Rough figures, taken from calculations and perturbed at random

AlN in P63mc, interstitial Cr diffusion, wurtzite, charge 0 / approximate r2SCAN (remark: At the highest saddle the closed shell isn't the lowest electronic state; If the spin changes on the way, to 4 unpaired electrons, the barrier in r2SCAN could be as low as 1.31 eV; If the spin changes on the way, to 4 unpaired electrons, the barrier in HSE06 could be as low as 1.23 eV; If the spin changes on the way, to 2 unpaired electrons, the barrier in r2SCAN in the smaller cell could be as low as 1.58 eV) / migration barrier (within the (0 0 1) plane): 3.37 eV
In2O3 in Ia-3, scandium hopping via vacancies, bixbyite, on In's site, paired with a vacancy of In, charge -3 / approximate HSE06 / migration energy (in all three dimensions): 1.97 eV
Nb in Im-3m, Si_Nb bound to a nearest-neighbour Nb vacancy, bcc / approximate r2SCAN / hopping barrier for long-range diffusion (in all three dimensions): 0.82 eV
ZnO in P63mc, Br atom at an interstitial site, q = -1, wurtzite / approximate HSE06 / activation energy for migration (in all three dimensions): 0.69 eV
BN, Y(B) diffusing via V(B) [-3], zinc-blende / approximate r2SCAN / kinetic barrier to long-range diffusion (in all three dimensions): 4.77 eV
Al2O3 in C2/m, S(O) diffusing via V(O), q = 0, θ-phase / approximate r2SCAN (remark: At the highest saddle the closed shell isn't the lowest electronic state) / long-range migration barrier (along [0 1 0]): 4.69 eV
monoclinic ZrO2, B(i)^+3 / approximate r2SCAN / diffusion barrier (along [0 0 1]): 0.7 eV
Cu, substitutional Mo on the Cu sublattice diffusing with a Cu vacancy, fcc / approximate r2SCAN / kinetic barrier to long-range diffusion (in all three dimensions): 1.2 eV
CdTe in F-43m, migration of interstitial Cr, zinc-blende, charge +1, unpaired electrons: 5 / approximate r2SCAN (remark: The lowest form's or the saddle's largest moves, in the smaller cell and then in HSE06, add up to over 0.8 Å, so HSE06's value is less sure) / migration barrier (in all three dimensions): 0.24 eV
fcc Ni, Zn_Ni + V_Ni complex / approximate r2SCAN / activation energy for migration (in all three dimensions): 0.98 eV
LiTaO3 in R3c, Ga_i with charge +3, rhombohedral / approximate r2SCAN / rate-limiting migration barrier (within the (0 0 1) plane): 2.66 eV
GeO2 in P42/mnm, Cl substituting O and migrating via a O vacancy carrying total charge +3, rutile / approximate HSE06 (remark: The guest and the vacancy have formal charges of one sign, so they may repel, and be kept together only by the definition) / migration barrier (in all three dimensions): 2.25 eV
diamond, As_i carrying total charge -1 / approximate r2SCAN (remark: The program warned of excitonic_instability at the lowest form or on the highest hop, so an electronic state may not be the lowest; At the highest saddle the closed shell isn't the lowest electronic state; If the spin changes on the way, to 2 unpaired electrons, the barrier in r2SCAN could be as low as 7.31 eV; If the spin changes on the way, to 2 unpaired electrons, the barrier in HSE06 could be as low as 7.57 eV) / hopping barrier for long-range diffusion (in all three dimensions): 8.09 eV
TiO2 in I41/amd, migration of interstitial silicon, anatase, charge +4 / approximate r2SCAN / long-range migration barrier (in all three dimensions): 1.89 eV
β-Si3N4, P_N–V_N complex with charge +1 / approximate r2SCAN (remark: At the highest saddle the closed shell isn't the lowest electronic state) / migration energy (along [0 0 1]): 4.91 eV
ZnS, Cl on S moving with a neighbouring V_S [+1], zinc-blende / approximate r2SCAN / migration barrier (in all three dimensions): 2.77 eV
HfSiO4, He on interstitial sites [0], zircon-type / approximate r2SCAN / migration barrier (along [0 0 1]): 0 eV
Si in Fd-3m, C_Si with a neighbouring V_Si [-1], diamond-cubic, unpaired electrons: 1 / approximate r2SCAN / migration barrier (in all three dimensions): 3.38 eV
La2O3, -1 state of the interstitial As atom, hexagonal / approximate HSE06 (remark: The lowest form's or the saddle's largest moves, in the smaller cell and then in HSE06, add up to over 0.8 Å, so HSE06's value is less sure) / migration barrier (within the (0 0 1) plane): 1.03 eV
zinc-blende GaP, Li on interstitial sites in charge state +1 / approximate r2SCAN / long-range migration barrier (in all three dimensions): 0.99 eV
bixbyite Sc2O3, mobile interstitial Zr with charge +4 / approximate r2SCAN / energy barrier for diffusion (excluding formation) (in all three dimensions): 2.48 eV
fluorite CaF2, Ca-site Cd with an adjacent Ca vacancy in the -2 charge state / approximate HSE06 / migration barrier (in all three dimensions): 2.19 eV
rhombohedral YOF, Ni on interstitial sites in charge state +2, unpaired electrons: 2 / approximate HSE06 (remark: In r2SCAN the search met a form with two or more host atoms on other elements' sites, 2.5 eV under the path's top) / migration barrier (within the (0 0 1) plane): 2.65 eV
Ga2O3, Pt on interstitial sites, q = 0, β-phase / approximate r2SCAN / energy barrier for diffusion (excluding formation) (along [0 1 0]): 0.83 eV